Predictions of a model fitted to DFT for possibly hypothetical materials (not simulated directly)

Al4Ni4Y3 (space group I-43m), (Ni_Al + Al_Ni) defect complex, charge: 0
functional: ML-r²SCAN
site-exchange energy for two neighboring atoms: 1.36 eV

W3Mo2Sc3O14 (space group C2/m), (Mo_Sc + Sc_Mo) defect complex, charge: 0
functional: ML-r²SCAN
site-exchange energy for two neighboring atoms: 0.15 eV

ordered Mg0.5Cd0.5S (space group R3m), (Cd_Mg + Mg_Cd) defect complex, charge: 0
functional: ML-r²SCAN
site-exchange energy for two neighboring atoms: -0.07 eV

CoNi2Ge4 (space group Cmmm), (Co_Ni + Ni_Co) defect complex, charge: 0
functional: ML-r²SCAN
site-exchange energy for two neighboring atoms: 0.06 eV

PaCuGe (space group P-62m), Cu and Ge on each other's sites, charge: 0
functional: ML-r²SCAN
site-exchange energy for two neighboring atoms: 1.11 eV

Ca2Ga2Si7Pd4Pt14 (space group P4/mbm), Ga and Pt on each other's sites, charge: 0
functional: ML-r²SCAN
site-exchange energy for two neighboring atoms: 1.35 eV

PdNbTe2 (space group P2_1/c), (Pd_Te + Te_Pd) defect complex, charge: 0
functional: ML-r²SCAN
site-exchange energy for two neighboring atoms: 2.47 eV

Ti4SiO2 (space group Cmcm), Si and Ti on each other's sites, charge: 0
functional: ML-r²SCAN
site-exchange energy for two neighboring atoms: 4.17 eV

HfB2 (hafnium diboride) (space group P6/mmm), (B_Hf + Hf_B) defect complex, charge: 0
functional: ML-r²SCAN
site-exchange energy for two neighboring atoms: 14.24 eV

InSc3N (space group Pm-3m), (In_Sc + Sc_In) defect complex, charge: 0
functional: ML-r²SCAN
site-exchange energy for two neighboring atoms: 5.72 eV

DyVO4 (space group I41/amd), Dy and V on each other's sites, charge: 0
functional: ML-r²SCAN
site-exchange energy for two neighboring atoms: 6.65 eV

CuSr2SiH (space group P6_3/mmc), (Si_Cu + Cu_Si) defect complex, charge: 0
functional: ML-r2SCAN+rVV10
site-exchange energy for two neighboring atoms: 1.22 eV

MgVPd14 (space group P4/mmm), Pd and V on each other's sites, charge: 0
functional: ML-r²SCAN
site-exchange energy for two neighboring atoms: 0.16 eV

Mg2Pt2AgZn5 (space group P4/mbm), Pt and Zn on each other's sites, charge: 0
functional: ML-r²SCAN
site-exchange energy for two neighboring atoms: 0.65 eV

CuPSe3 (space group P4_2/mnm), (P_Se + Se_P) defect complex, charge: 0
functional: ML-r²SCAN
site-exchange energy for two neighboring atoms: 2.43 eV

AuBiSrTe3 (space group P2_1/m), (Au_Sr + Sr_Au) defect complex, charge: 0
functional: ML-r2SCAN+rVV10
site-exchange energy for two neighboring atoms: 1.68 eV